According to ML-r2SCAN, Ca3GeTe4 (Pmm2) has an electron effective mass along c of 0.6 mₑ. According to ML-r²SCAN+U, Fe2OBr3 (Cmcm) has an electron effective mass along c of 11 mₑ. At the ML-r²SCAN+rVV10 level, ordered Cs0.5Rb0.375K0.125F (R-3m) shows an electron effective mass along c of 0.5 mₑ. According to ML-r²SCAN+rVV10, RbLaIn2Cl6 (R3) has an electron effective mass along c of 15 mₑ. At the ML-r²SCAN+rVV10 level, Ba3AlSb3 (Pnma) shows an electron effective mass along c of 1.0 mₑ. At the ML-r2SCAN level, Cs2Al2As2O7 (P-3m1) shows an electron effective mass along c of 1.9 mₑ. According to ML-r2SCAN, BaPaMoO6 (P-31c) has an electron effective mass along c of 10 mₑ. At the ML-r²SCAN+rVV10 level, RbYMgBr6 (P-31c) shows an electron effective mass along c of 11 mₑ. According to ML-r²SCAN+rVV10, Ba2InAsS5 (P-1) has an electron effective mass along c of 0.9 mₑ. At the ML-r2SCAN level, KZnNb2O6F (Imma) shows an electron effective mass along c of 2.4 mₑ. At the ML-r2SCAN level, FeSi7H6 (P-4m2) shows an electron effective mass along c of 1.0 mₑ. At the ML-r²SCAN+rVV10 level, C12H4B2Br2Cl4 (C2/c) shows an electron effective mass along c of 1.8 mₑ. At the ML-r²SCAN+U level, RbTl2Ni2F7 (I4/mmm) shows an electron effective mass along c of 4 mₑ. At the ML-r2SCAN level, Y3ScSi2C4O2 (Cc) shows an electron effective mass along c of 0.9 mₑ. At the ML-r²SCAN+rVV10 level, Cs2Sb3 (Fmmm) shows an electron effective mass along c of 0.7 mₑ. At the ML-r2SCAN level, YGeBS4 (Cccm) shows an electron effective mass along c of 0.8 mₑ.